We used a machine-learned model to estimate what the named method would give for every value below; these are not calculations or measurements. Some random noise has been added.

The interfacial work of separation for an interface holding Al at a dose of 1.4e15 cm^-2 between La (111) and PdSi (011) (MnP type) (remark: not checked against measurements), according to ML-predicted r²SCAN, is about 2.06 J m⁻².
The ML-predicted HSE result for the E$_{bind}$ for neutral defects (energy cost of separating the pair) of a zinc-on-germanium substitution adjacent to an interstitial boron atom in zinc-blende Si$_{0.5}$Ge$_{0.5}$ (F$\bar{4}$3m, No. 216, an ordered alloy) is 2.50 eV.
When the interface between Cu (001) and V2C (111) (ζ-Fe2N type) containing Cl at 10.1 atoms per nm² (remark: this method has passed no lab check, and failed one on pairs that react) is treated with ML-predicted r2SCAN+rVV10, the interfacial work of separation (both surfaces relaxed, impurity retained by the one that binds it more strongly) is about 0.76 J m⁻².
When a nearest-neighbor Cd<sub>Si</sub>–Mg<sub>Si</sub> pair in zinc-blende Si<sub>0.5</sub>Ge<sub>0.5</sub> (ordered mixed crystal) is treated with ML-predicted HSE, the binding energy of the complex for neutral defects (energy cost of separating the pair) is 0.48 eV.
According to ML-predicted HSE, the E_bind for neutral defects (positive = bound) for the silver–platinum complex (Ag_Ge–Ptᵢ) in diamond-cubic Ge equals 1.2 eV.
The ML-predicted r2SCAN+rVV10 functional places the relaxed work of separation (cost per unit area of detaching the film, with the impurity on the more favourable face) for ZnTiO3 (0001) (ilmenite type) coated with Cu (111), with F at a coverage of 0.23 ML at the boundary (remark: this method failed a lab check: a work of adhesion's change between two substrates) at 0.6 J m⁻².
The ML-predicted r²SCAN result for the best-site segregation energy of substitutional Sn sitting between the ZrGe film and the Ge (110) surface (remark: an idealized interface) is about -0.4 eV.
This section concerns the vacancy-centred TeBe2V cluster in diamond-cubic Ge (No. 227) (remark: all defects neutral), whose total vacancy-dopant binding energy in ML-predicted HSE is about 4.2 eV.
Note that the ML-predicted r²SCAN interfacial dopant segregation energy for interstitial Nb sitting between the CaGe film and the Si (100) surface (remark: an idealized interface) is -0.8 eV.
The value we adopt for the ML-predicted r²SCAN interfacial work of separation (both surfaces relaxed, impurity retained by the one that binds it more strongly) of Y (0001) on HfO2 (210) (polar orthorhombic hafnia structure) with 2.6 atoms/nm² of O trapped beneath the film (remark: not checked against measurements) is 2.3 J m⁻².
For the minimum segregation energy (interface minus semiconductor interior, at the most favourable site) of an extra Ni atom between lattice sites at the La/Ge (111) interface (remark: an idealized interface), ML-predicted r²SCAN yields -2.8 eV.
Based on ML-predicted r²SCAN, the impurity-modified work of separation for TiAl (101) in contact with HfO2 (110) (polar orthorhombic hafnia structure) across an interface containing S impurities at 4.1e14 cm⁻² (remark: not checked against measurements) is estimated at 0.5 J m⁻².
Entry for an adsorbed O atom as a nearest neighbour of one As atom in place of a host S atom in ML MoS2: ML-predicted HSE pairing energy (isolated neutral defects minus neutral pair, positive if bound) = 1.0 eV.
Going by ML-predicted r²SCAN, the work of adhesion (energy per area to part the interface into relaxed surfaces, leaving the impurity where the energy is lower) for an overlayer of Ga (010) on Y2O3 (110) (bixbyite type) with B at a coverage of 3/4 ML at the buried interface (remark: not checked against measurements) should be 1.1 J m⁻².
